{"compound": "B₆Hf", "space_group": "Pm3̄m", "system": "neutral vacant B site (VB), at the B-rich extreme", "method": "ML-r²SCAN", "defect formation energy [eV]": -0.21}